Machine-learning estimates (not first-principles results):

With an ML model of the study of adsorption in HSE06 (starting from r2SCAN+rVV10's structures), we obtain for the (010) Cu2MgS3SeSn surface (space group Cm) a DFT-HSE06 adsorption energy of atomic hydrogen of 0.35 eV. Calculations on the (010) surface of Ca2Zr3N5 (space group Cmmm) with ML-r²SCAN yield a r²SCAN adsorption energy of H of -0.29 eV. With ML-RPBE, we obtain for the (102) surface of AgSbF6 (space group P42/mcm) a ΔE_N (RPBE) of 3.25 eV. With an ML model of the study of adsorption in HSE06+D4 (starting from r2SCAN's structures), we obtain for the (0001) Bi7CaLa8Te24 surface (space group R3m) an energy of adsorption of CO from the D4-corrected HSE06 hybrid functional of -0.23 eV.